Estimated by a model fitted to DFT

Pm-3m HoRh(111) on Fm-3m ZrC(100) was studied in ML-predicted r²SCAN+rVV10, where its work of separation equals 2.76 J/m2.

Within ML-predicted r²SCAN+rVV10, the α-V3S(110)/hexagonal Ru(0001) interface is found to have a work of separation of 4.16 J/m2.

the tetragonal Ga2Te5(101)/rhombohedral YOF(0001) interface was studied in ML-predicted r²SCAN+rVV10, where its work of separation equals 0.22 J/m2.

a Pt3Sn(111)/berlinite-structured AlPO4(10−12) stack was studied in ML-predicted r²SCAN+rVV10 (remark: this method failed a lab check: a work of adhesion's change between two substrates), where its work of separation equals 0.68 J/m2.

the TiO2(101) [I41/amd]/monoclinic HfSe3(10-1) interface was studied in ML-predicted r²SCAN+rVV10, where its work of separation equals 0.69 J/m2.

Fm-3m K2S(110) on R-3c LaAlO3(11-20) was studied in ML-predicted r²SCAN+rVV10, where its work of separation equals 0.76 J/m2.

the rhombohedral Bi4Se3(0001)/cubic ThN(110) interface was studied in ML-predicted r²SCAN+rVV10, where its work of separation equals 2 J/m2.

Within ML-predicted r²SCAN+rVV10, P4132 Nb3Al2C(100) on Cmmm Nb5B6(010) is found to have a work of separation of 5.17 J/m2.

Within ML-predicted r²SCAN+rVV10, the tetragonal W5Si3(110)/C40 TaGe2(10-10) interface is found to have a work of separation of 3.63 J/m2.

Within ML-predicted r²SCAN+rVV10, P212121 BaGeO3(001) on P63/mmc SrAgP(10-12) is found to have a work of separation of 1.14 J/m2.

the α-Ga(111)/tetragonal TiAl(001) interface was studied in ML-predicted r²SCAN+rVV10, where its work of separation equals 4.28 J/m2.

Within ML-predicted r²SCAN+rVV10, the cubic SrHg(100)/orthorhombic ZnSb(001) interface (remark: this method failed a lab check: work of separation) is found to have a work of separation of 1.21 J/m2.

Within ML-predicted r²SCAN+rVV10, the cubic ScPt3(111)/trigonal TiSe2(0001) interface is found to have a work of separation of 1.36 J/m2.

Within ML-predicted r²SCAN+rVV10, Im-3m Na(110) on Cmcm YSi(010) is found to have a work of separation of 0.7 J/m2.

the wurtzite-derived Zn2PN3(100)/rhombohedral AgScO2(0001) interface was studied in ML-predicted r²SCAN+rVV10, where its work of separation equals 1.61 J/m2.

Within ML-predicted r²SCAN+rVV10, the cubic ScPd3(111)/tetragonal InBi(102) interface is found to have a work of separation of 1.8 J/m2.